Estimates, from a fitted model

For each compound: ML-estimated formation enthalpy [eV/atom]; ML-estimated atomic volume [Å³]
TmS2 = -1.92 19.28
Y3OSbSe2 = -2.31 24.4
K2PdBr1.8Cl2.2 = -1.53 31.0
AgIn5O8 = -1.70 13.26
Na2Y3O8 = -2.76 13.24
Li2AuI5 = -0.68 32.7
Gd3NCl6 = -2.51 23.5
CaSbF7 = -3.00 16.40
CsNO2 = -0.99 21.4
Sb2O2(Se2O5)(SeO3)2 = -1.12 14.42
Mg(GaF4)2 = -3.19 11.95
Rb3AlBF9 = -3.43 15.87
FeSiF6 = -3.07 11.85
Ba5AlH2F11 = -3.64 16.78
Rb3Cr2Cd3Br15 = -1.29 31.8
Mo1.22Pt0.78 = -0.25 15.27
Fe6OsS12 = -0.55 14.47
InFe = 0.02 17.48
Zr5In3 = -0.42 22.6
Cr2Zn3 = -0.02 14.15
Ta5Ge3 = -0.40 16.50
CdAs4 = -0.04 24.0
BaAl2S4 = -1.81 25.1
Sr3InI9 = -1.54 41.8
La8S9 = -2.38 24.9
Ga3Cu = -0.09 16.58
NaCd2 = -0.12 24.4
Na2C2Se4 [P2_1/c] = -0.28 23.3
Mn2BI7 = -0.49 36.9
C6Br6 = 0.10 21.3
K7O = -0.44 58.1
CdN = 0.41 14.43